According to ML-r2SCAN with HSE06's shift, a-(Nb₂O₅)₀.₄₁₈(TiO₂)₀.₅₁₁(ZnO)₀.₀₇₁ (remark: a learned potential made the glass; this method failed a lab check) has a predicted Tauc gap of 4.1 eV.
According to ML-r2SCAN with HSE06's shift, amorphous Si87Cu13 oxide (remark: a learned potential made the glass; this method failed a lab check) has a predicted Tauc gap of 5.2 eV.
According to ML-r2SCAN with HSE06's shift, a-Ge₈Sb₂₇Te₆₅ (remark: a learned potential made the glass; this method failed a lab check) has a predicted Tauc gap of 0.6 eV.
According to ML-r2SCAN with HSE06's shift, a-Sb₁₁Se₂₁S₆₈ (remark: a learned potential made the glass; this method failed a lab check) has a predicted Tauc gap of 1.8 eV.
At the ML-r2SCAN with HSE06's shift level, a-Si₄Te₅₂Se₄₄ (remark: a learned potential made the glass; this method failed a lab check) shows a predicted Tauc gap of 0.7 eV.
At the ML-r2SCAN with HSE06's shift level, a-(HfO₂)₀.₅₁(MgO)₀.₂₄(TiO₂)₀.₁₇(SiO₂)₀.₀₈ (remark: a learned potential made the glass; this method failed a lab check) shows a predicted Tauc gap of 4.4 eV.
According to ML-r2SCAN with HSE06's shift, amorphous Hf41Al30Zr29 oxynitride with 15% N (remark: a learned potential made the glass; this method failed a lab check) has a predicted Tauc gap of 4.1 eV.
At the ML-r2SCAN with HSE06's shift level, amorphous Si65Zr21P14 oxide (remark: a learned potential made the glass; this method failed a lab check) shows a predicted Tauc gap of 6.1 eV.
According to ML-r2SCAN with HSE06's shift, amorphous Hf39Si35Al26 oxide (remark: a learned potential made the glass; this method failed a lab check) has a predicted Tauc gap of 6.0 eV.
According to ML-r2SCAN with HSE06's shift, amorphous Zr71Al16Si13 oxide (remark: a learned potential made the glass; this method failed a lab check) has a predicted Tauc gap of 5.3 eV.
According to ML-r2SCAN with HSE06's shift, amorphous Ta65Te28P7 oxide (remark: a learned potential made the glass; this method failed a lab check) has a predicted Tauc gap of 4.2 eV.
At the ML-r2SCAN with HSE06's shift level, amorphous Al73B27 oxide (remark: a learned potential made the glass; this method failed a lab check) shows a predicted Tauc gap of 6.1 eV.
According to ML-r2SCAN with HSE06's shift, a-(HfO₂)₀.₅₃₃(BaO)₀.₃₈(Nb₂O₅)₀.₀₈₇ (remark: a learned potential made the glass; this method failed a lab check) has a predicted Tauc gap of 4.9 eV.
According to ML-r2SCAN with HSE06's shift, amorphous Sc66Y34 oxide (remark: a learned potential made the glass; this method failed a lab check) has a predicted Tauc gap of 5.4 eV.
At the ML-r2SCAN with HSE06's shift level, a-Ta₀.₄₈Y₀.₃₅Mg₀.₁₇O₁.₂₈₆N₀.₄₀₆ (remark: a learned potential made the glass; this method failed a lab check) shows a predicted Tauc gap of 3.8 eV.
At the ML-r2SCAN with HSE06's shift level, a-Ga₁₆As₄₁Sb₁₁S₃₂ (remark: a learned potential made the glass; this method failed a lab check) shows a predicted Tauc gap of 0.9 eV.